Machine-learning estimates, not calculations

LiTaO3 in R3c, Au migration by the interstitial mechanism, rhombohedral, charge +3 by estimated DFT (r2SCAN) -> migration barrier 2.14 eV
β-Ga$_{2}$O$_{3}$, diffusion of gallium-site arsenic via gallium vacancies, charge state -3 by estimated hybrid DFT (HSE06) -> migration barrier 2.77 eV
hexagonal La$_{2}$O$_{3}$, diffusion of oxygen-site chlorine via oxygen vacancies, charge state +3 by ML-predicted DFT (r2SCAN) -> migration barrier 1.36 eV
wurtzite GaN, copper hopping between interstitial positions, charge state +2 by surrogate DFT (r2SCAN) -> migration barrier 0.81 eV